{"formula": "SrAm2Si3O10", "sg": "P21/m, monoclinic", "xc": "ML-r²SCAN", "estimated band gap [eV]": 0.53}
{"formula": "BaScSnIn3", "sg": "Pnma, orthorhombic", "xc": "ML-HSE06", "estimated band gap [eV]": 0.00}
{"formula": "ScRuGa", "sg": "C2/m, monoclinic", "xc": "ML-r²SCAN", "energy of formation [eV per atom]": -0.61}
{"formula": "β-Ti", "case": "titanium vacancy (V_Ti) diffusion, path: the easiest", "xc": "ML-r2SCAN on a learned potential's paths", "migration barrier [eV]": 0.32}
{"formula": "BaMgTe2O6", "sg": "Cmcm, orthorhombic", "xc": "ML-r²SCAN", "static permittivity": 11.5}
{"formula": "YNi2CuBe2", "sg": "Cmmm", "xc": "ML-r²SCAN", "resistivity at 300 K [μΩ cm]": 12.5}
{"formula": "amorphous (ZrO2)0.506(TiO2)0.259(La2O3)0.117(Al2O3)0.117", "xc": "ML-r2SCAN+rVV10", "remark": "a learned potential made the glass", "formation energy [eV/atom]": -3.56}
{"formula": "MoTe2", "sg": "P63/mmc", "case": "Co on Mo's site", "xc": "ML-r2SCAN+rVV10 with HSE06 band edges", "remark": "further charges may be stable", "transition level above valence band (0/-1) [eV]": 0.75}
{"formula": "Ti32Al31", "sg": "Pm-3m", "xc": "ML-r²SCAN", "estimated band gap [eV]": 0.00}
{"formula": "SrSc2Se4", "sg": "Pnma, orthorhombic", "xc": "ML-r2SCAN+rVV10", "remark": "without LO-TO splitting", "top optical phonon [cm⁻¹]": 298}
{"formula": "HfSi7SnGe7O32", "sg": "P2", "xc": "ML-HSE06", "remark": "without LO-TO splitting", "top optical phonon [cm⁻¹]": 1096}
{"formula": "amorphous (SiO2)0.494(Al2O3)0.176(MgO)0.329", "xc": "ML-HSE06", "remark": "a learned potential made the glass", "estimated gap with tail states [eV]": 5.39}
{"formula": "TiRhB2", "sg": "Amm2, orthorhombic", "case": "(001) face", "xc": "an ML model of the study of adsorption in HSE06 (starting from r2SCAN's structures)", "adsorption energy of CO by HSE06 [eV]": -1.88}
{"formula": "Rb2Li4O3", "sg": "I4/mmm, tetragonal", "case": "(110) face", "xc": "ML-r²SCAN", "ionization potential [eV]": 2.50}
{"formula": "La2Pd4Te3Hf", "sg": "P63/mmc, hexagonal", "xc": "ML-r²SCAN", "plasma frequency [eV]": 1.48}
{"formula": "β-(Al0.375Ga0.625)2O3/β-AlIn0.5Ga0.5O3 heterojunction, (−201) orientation, at the in-plane lattice constant of β-Al0.5Ga1.5O3", "xc": "an ML model of a dielectric-dependent hybrid + SOC", "remark": "this method failed a lab check", "electron barrier from the first layer into the second [eV]": -0.37}
{"formula": "amorphous Ga5Te70S25", "xc": "ML-r2SCAN with HSE06's shift", "remark": "a learned potential made the glass; this method failed a lab check", "estimated Tauc gap [eV]": 0.57}
{"formula": "Ga27As26N", "sg": "P1, triclinic", "case": "carbon dopant on a nitrogen site (CN)", "xc": "ML-HSE06", "remark": "further charges may be stable", "transition level above valence band (0/-1) [eV]": 0.01}
{"formula": "amorphous (Ta2O5)0.436(Al2O3)0.274(TiO2)0.222(SrO)0.068", "xc": "ML-r2SCAN+rVV10", "remark": "a learned potential made the glass", "Young's modulus [GPa]": 103}
{"formula": "CsAg(NO3)2", "sg": "C2/m", "xc": "ML-HSE06", "estimated band gap [eV]": 4.53}
{"formula": "RbBrF4", "sg": "C2/c, monoclinic", "xc": "ML-r²SCAN", "estimated band gap [eV]": 3.87}
{"formula": "BeIn2S4", "sg": "Fd-3m", "xc": "ML-r²SCAN", "estimated band gap [eV]": 1.78}
{"formula": "Rb3In2I5", "sg": "C2/m, monoclinic", "xc": "ML-r2SCAN+rVV10", "mean electron mass [electron masses]": 0.61}
{"formula": "Sr6Ca9Si2Ge4N18", "sg": "P-1, triclinic", "xc": "ML-r²SCAN", "bulk modulus [GPa]": 99}
{"formula": "amorphous Fe59Nb5B36", "xc": "ML-r²SCAN", "remark": "a learned potential made the glass; the modulus is about 15% above a fully relaxed glass's", "Young's modulus [GPa]": 216}
{"formula": "Sc2Fe2CP2", "sg": "C2/m", "case": "(001) surface", "xc": "an ML model of the study of adsorption in HSE06 (starting from r2SCAN's structures)", "adsorption energy of OH by HSE06 [eV]": -1.20}
{"formula": "Li3Mn(IO3)6", "sg": "P-1", "case": "(110) surface", "xc": "ML-r²SCAN", "surface energy [J/m²]": 0.30}
{"formula": "AgCuZrTe3", "sg": "C2/m, monoclinic", "case": "(20-1) face, from the bulk band edges", "xc": "ML-HSE06", "ionization potential [eV]": 4.99}
{"formula": "ZnSTe (56.25% Te)/AlGaAs (31.25% Al) heterojunction, (001) orientation, at the in-plane lattice constant of GaP0.625Sb0.375", "xc": "ML-HSE06 + SOC", "remark": "this method failed a lab check", "electron barrier from the first layer into the second [eV]": -0.23}
{"formula": "C14H38Ag4NiO10", "sg": "P-1, triclinic", "xc": "ML-HSE06", "estimated band gap [eV]": 4.37}
{"formula": "La6TeP3IrRu", "sg": "C2, monoclinic", "xc": "ML-r2SCAN+rVV10", "bulk modulus [GPa]": 73}
{"formula": "amorphous (La2O3)0.527(SiO2)0.275(ZrO2)0.198", "xc": "ML-r2SCAN+rVV10", "remark": "a learned potential made the glass", "Young's modulus [GPa]": 84}